| compound | symmetry | theory | elastic modulus c33 [GPa] |
|---|---|---|---|
| orthorhombic LaIrZn2 | Cmcm, No. 63 | ML-r2SCAN | 111 |